| formula | symmetry | system | functional | remark | result |
|---|---|---|---|---|---|
| C-terminated W₂C(110) (ζ-Fe2N structure)/CuZn(110) interface | - | - | ML-r²SCAN+rVV10 | - | interfacial spacing d 1.83 angstrom |
| As₂InK₂Li | Ibam, #72 | - | ML-r²SCAN and r²SCAN+rVV10 | - | max. polar LO freq. 306 cm^-1 |
| ordered GaAs₀.₅P₀.₅ (0001) | R3m, #160 | from the bulk band edges | ML-r²SCAN+rVV10 | - | conduction band minimum below the vacuum level 3.46 eV |
| PrTaO4 | Cmc21 | (010) surface | ML-r2SCAN | - | energy of filled surface states above the top of the valence band 0.256 eV |
| Nb2PdN | R3m | - | ML-r2SCAN | - | cohesive energy 6.20 eV/atom |
| La6CS5 | C2/m | - | ML-r2SCAN | probably metallic, and in good metals electrons carry most of the heat | theoretical minimum κL 0.716 W/mK |
| Cs2KTiF6 | P-1 | - | ML-r²SCAN+U shifted to the HSE06 gap | - | α at 589 nm (direct transitions only) 0.0 per μm |
| ordered ScCu₂Ga₁.₅Al₀.₅ | P-4m2, #115 | - | ML-r2SCAN | - | lowest bulk plasmon energy 14.2 eV |
| Al₂Co₃In₂Ni₃ | Pm, #6 | - | ML-r2SCAN | - | magnetic polarization J 0.178 T |
| FeNbSb | P-62m, #189 | - | ML-r2SCAN | - | √⟨v_F²⟩ 2.10 ×10⁵ m/s |
| Ba₃SeTe₂ | Pca2₁, #29 | - | ML-r²SCAN+rVV10 shifted to the HSE06 gap | - | E_onset (direct absorption, α = 10/μm) 3.03 eV |
| AsV2Si6 | I41md | - | ML-r2SCAN | - | ε2 at 0.5 eV excluding the intraband (Drude) term 29.7 |
| HfS₂ | R-3m, #166 | point defect Fe_{Hf} | ML-HSE06 | further charges may be stable | (0/-1) charge transition level below the CBM 1.31 eV |
| B₂NiPt₃Pu₃ | P3m1, #156 | - | ML-r2SCAN | - | visible light transmittance of a 10 nm film 22.3 % |
| Ag₃ITe | R3, #146 | - | ML-r2SCAN | - | maximum longitudinal piezoelectric strain constant 13.6 pC/N |
| Al₅HfRh | P4/mmm, #123 | - | ML-r2SCAN | - | mean interband ε″ (800–2500 nm) 20.6 |
| orthorhombic Sr₂Ta₂O₇(010) on cubic HoTl(110) | - | - | ML-r²SCAN+rVV10 | - | smallest cross-interface atomic separation 2.20 angstrom |
| GaNb₆W | Amm2, #38 | - | ML-r2SCAN | - | min. plasma freq. 3.82 eV |
| Au₃Ir₂Zr | P6₃/mmc, #194 | - | ML-r2SCAN | - | ε2 at 1.25 eV excluding the intraband (Drude) term 32.1 |
| MgSe | P4₂/mnm, #136 | - | ML-r²SCAN, of the electrons alone, at long wavelengths | - | index of refraction (n) 2.01 |
| Co₃Hf₂Ni₄ | C2/m, #12 | - | ML-r2SCAN | - | mean interband ε″ (800–2500 nm) 48.5 |
| MgPt5Br | P4/mmm | - | ML-r2SCAN | - | compressional wave velocity 3.67 km s⁻¹ |
| C₅H₈As₁₂O₅ | P-1, #2 | - | ML-r²SCAN+rVV10 | - | electron effective mass for density of states calculations 3.0 m_e |
| KLiSe₂Sn | C2/m, #12 | - | ML-r²SCAN + SOC | - | valence-band spin-splitting strength αv 0.0000 eV Å |
| BeCl₄NaTl | P2₁/m, #11 | - | ML-r²SCAN + SOC | - | VB spin splitting 0.00 meV |
| IO₅Sr₂ | C2, #5 | - | ML-r2SCAN | - | K/G 2.26 |
| CrZnZr₄ | P4/mcc, #124 | - | ML-r2SCAN | - | density of states at the Fermi level 0.99 per eV per atom |
| Na2BaTa2O7 | I4/mmm | - | ML-r2SCAN | - | hole effective mass in the ab plane 2.12 m_e |
| F₆LiV | R-3, #148 | - | ML-r²SCAN + SOC | - | VB spin splitting 0.00 meV |
| CaAgVTe3 | P21/m | - | ML-r²SCAN+rVV10 | - | density of states at the Fermi energy including spin-orbit interaction 0.439 per eV per atom |
| Zr2PdZn3Al2 | P3m1 | - | ML-r2SCAN | - | imaginary permittivity ε″ at 633 nm 20.9 |
| non-crystalline InSiSbTe (atomic ratio In:Si:Sb:Te = 9:26:24:41) | - | - | ML-r²SCAN+rVV10 | a learned potential made the glass | mean coordination number (MCN) 3.0 |